ML-r2SCAN+rVV10 gives I41/a BaWO4(001) on Pnnm RuP2(010) (remark: this method failed a lab check) a work of separation of 0.58 J/m². ML-r2SCAN predicts that K3GaH6 (Cmc2_1, no. 36) has an electronic permittivity of 2.70. ML-r2SCAN+rVV10 predicts that FrTl2SnBr2F3 (P1) has a mean electron mass of 0.76 m_e. ML-r2SCAN gives Sr5Zn4Mg (P4/mmm, no. 123) a plasma frequency of 4.62 eV. ML-r2SCAN+U gives the (010) surface plane of SrBiF5 (P2_1/c, no. 14) a surface energy of 0.41 J/m2. ML-r2SCAN predicts that Fe7IrPd8SeS7 (Pm, no. 6) has an energy of formation of -0.31 eV/atom. ML-r2SCAN+rVV10 with HSE06 band edges predicts that a La(111) coating on YF3(111) has an electron barrier of 2.67 eV. ML-r2SCAN predicts that C19H14BrNO5 (P-1, no. 2) has a bulk modulus of 12.2 GPa. ML-HSE06+D3 gives YW2SiS7 (P312) an energy of formation of -1.10 eV/atom. ML-r2SCAN gives the (100) surface of Co3Sn4 (C2/m) a surface energy of 1.04 J/m2. ML-r2SCAN+rVV10 gives Cmmm Nb5B6(010) on P63/mmc WS2(0001) (remark: this method failed a lab check) a work of separation of 1.76 J/m². ML-r2SCAN gives a-YGeSbSe (atomic ratio Y:Ge:Sb:Se = 50:9:9:32) (remark: a learned potential made the glass) a static dielectric constant of 19.1. ML-r2SCAN+U gives Bi3NiO6 (P1, no. 1) a mean linear thermal expansion at 300 K of 9.5 ppm/K. ML-r2SCAN predicts that a neutral N vacancy in SrHf4N6 (P21/m) (N-rich) has a defect formation energy of 3.22 eV. ML-HSE06 predicts that GeTa2Te2Se2 (P21/c) has an estimated band gap of 0.00 eV. ML-r2SCAN, averaged at 300 K, over all directions predicts that CaZn4O5 (I-4m2, no. 119) has a mean hole mass of 2.53 mₑ. ML-r2SCAN+U gives Ta2Fe4PO13 (P2_1, no. 4) a mean electron mass of 10.9 m_e. ML-HSE06 predicts that a-SiSbTeSe (atomic ratio Si:Sb:Te:Se = 7:5:75:13) (remark: a learned potential made the glass) has an estimated gap without tail states of 1.30 eV. ML-optB86b-vdW gives K3Mg3Ti2Nb2As7 (R-3m, no. 166) an estimated band gap of 0.00 eV. ML-r2SCAN gives GaSb2 (F-43m, no. 216) a shear modulus of 16.7 GPa. ML-r2SCAN+rVV10 gives a-Si–Ti–O–N (25.5 at.% Si, 9.9 at.% Ti, 52.3 at.% O and 12.3 at.% N) (remark: a learned potential made the glass) a density of 2.77 g/cm³. ML-r2SCAN+rVV10 predicts that Ti(10-11)/single-layer arsenene has a unrelaxed work of separation of 5.30 J/m². ML-HSE06 with spin–orbit coupling gives the In0.9375Ga0.0625As0.9375Sb0.0625–InP heterointerface on In0.5Ga0.5Sb(001) (remark: this method failed a lab check) a hole barrier from the first layer into the second of 0.24 eV. ML-r2SCAN+rVV10 with HSE06 band edges predicts that an orthorhombic Bi2TeO5(100)/tetragonal ZnP2(001) stack, fit 2 has a valence offset (film less substrate) of -1.52 eV. ML-r2SCAN predicts that K3La2USe6 (C2/m, no. 12) (300 K) has an isotopically pure lattice thermal conductivity of 2.87 W/(m K). ML-r2SCAN gives BaRhF6 (Fm-3m) a bulk modulus of 48.3 GPa. ML-r2SCAN gives HoPtAl (Pnma, no. 62) a phonon-limited resistivity at 300 K of 31.2 μΩ cm. ML-r2SCAN predicts that Mg3Re6Bi5O19 (C2/c, no. 15) has a bulk modulus of 121 GPa. ML-MS2 predicts that TaCrRu2 (C2/m) has an estimated band gap of 0.00 eV. ML-r2SCAN predicts that Cd and Mg on each other's sites in CdMg3O4 (P3m1) (charge: 0) has an energy to exchange two nearby atoms of -0.31 eV. ML-r2SCAN predicts that LaMnAgSi2 (I-4m2, no. 119) has an energy of formation of -0.55 eV/atom. ML-r2SCAN predicts that NaZnSb (C2/m) has a shear modulus of 17.5 GPa.